Surrogate-model predictions

trigonal Te (10-10) on top of cubic ZnGa2O4 (100) | ML-r²SCAN+rVV10 | work of separation: 0.5 J/m²